Properties predicted by machine learning for known or invented materials.

formula	space group	functional	result
orthorhombic Ni5 Sn3	#65	ML-r2SCAN	ρλ along the most favorable axis 9.9 ×10⁻¹⁶ Ω m²
rhombohedral Ga4 Ni10 Pd2 Sc3 Y1	#166	ML-r2SCAN	vF,rms 3.01 ×10⁵ m/s
triclinic Al7 Ir1 S48 Y24	#1	ML-r2SCAN	FM stabilisation energy against the most favourable competing order -1 meV per magnetic atom
monoclinic Au2 Mg1 Pd1	#11	ML-r2SCAN	CIE L* 81.1
Sr2InIrO6	P21/c	ML-r2SCAN	figure of merit ρ0λ 89 ×10⁻¹⁶ Ω m²
rhombohedral Ga1 Ge2 Sb1	#160	ML-r2SCAN	interband imaginary permittivity ε″ at 1 eV 3.42
orthorhombic Bi2 Cl2 Sc1	#63	ML-r2SCAN+rVV10	lowest free-carrier plasma energy 0.44 eV
tetragonal Ca1 F4 K1	#140	ML-r2SCAN	predicted volume deformation potential of the minimum direct band gap -0.02 eV
rhombohedral Cu2 Pt4 Rh1	#166	ML-r2SCAN	worst-axis resistivity scaling figure of merit ρ0 × λ 17.5 ×10⁻¹⁶ Ω m²
Nb3SmSe8	P63mc	ML-r2SCAN	reflectivity for light of wavelength 650 nm 37.0 %
monoclinic Cd3 In2 O6	#9	ML-r2SCAN	maximum piezoelectric coupling k² for the thickness mode 4.03 %
monoclinic Ge5 O1 Rh5 Ta1	#12	ML-r2SCAN	density 9.9 g/cc
hexagonal Cr2 In9 Y6	#189	ML-r2SCAN	DOS(EF) 0.424 per eV per atom
BaBi2O5	C2/c	ML-r2SCAN	predicted minimum vertical band gap in the presence of SOC 0.55 eV
Mn2SiGe	P1	ML-r2SCAN	site magnetic moment (max.) 2.94 μ_B
monoclinic Be6 S1 Te5	#12	ML-r2SCAN	effective LO phonon energy ħω_LO 59.2 meV